Output of a DFT surrogate for materials that may not exist (not simulated directly)

| Crystal | Space group | Case | Method | Remark | Result |
|---|---|---|---|---|---|
| Er5Ga3 on a SiGe(110) substrate | - | - | ML-r²SCAN with HSE06 band edges | this method failed a lab check; 4f levels left out | electron barrier height 0.54 eV |
| KBaSr3HfTa10O24 | F-43m | - | ML-r2SCAN meta-GGA | - | K0 210 GPa |
| a-Al19.2Ti8.2W6.8O65.8 | - | - | ML-r²SCAN+rVV10 | a learned potential made the glass | dens. 4.34 g cm⁻³ |
| Mn3Ni5 | Cmmm | - | ML-GGA-PBEsol | - | electron-phonon resistivity at 300 K 7.2 μΩ-cm |
| ZrN2 | I4/mcm | - | ML-r2SCAN meta-GGA | - | plasma frequency ωp 3.57 eV |
| PdCu on an InAlAs2(110) substrate | - | - | ML-r2SCAN meta-GGA | - | interfacial energy 0.03 J/m² |
| Hf3Te3In | Cm | - | ML-r²SCAN+rVV10 | - | estimated energy gap 0.00 eV |
| W2SeS3 | Pm | interstitial H | ML-DD-RSH-CAM | further charges may be stable | acceptor ionization energy (1-/0) 1.31 eV |
| film of Cu(111) (Fm-3m) on Ga7Te10(01-12) (R32) | - | - | ML-r²SCAN+rVV10 with HSE06 band edges | this method failed a lab check | electron barrier height 0.78 eV |
| AgAlSeS | Cc | Ni on Al's site | ML-r²SCAN with HSE06 band edges | further charges may be stable | acceptor ionization energy (1-/0) 1.05 eV |
| Fe(110) on top of Sr-terminated SrZrO3(010) | - | - | ML-r²SCAN+rVV10 | this method failed a lab check | work of separation 1.25 J/m² |
| CrB2 on a SiGe(110) substrate | - | - | ML-r²SCAN with HSE06 band edges | this method failed a lab check | electron barrier height 0.65 eV |
| LaNiScAl5 | P6/mmm | - | ML-r2SCAN meta-GGA | - | K0 91 GPa |
| CsTbS2 | R-3m | sulfur vacancy (V(S)) | ML-DD-RSH-CAM | further charges may be stable; 4f levels left out | ε(0/1+) − Ev 3.40 eV |
| NbH2 on InGaP2(001) | - | - | ML-r2SCAN meta-GGA | - | interfacial energy 0.68 J/m² |
| Zr6SnP6PbO30 | I4/m | - | ML-r2SCAN meta-GGA | - | ε(0) 20.9 |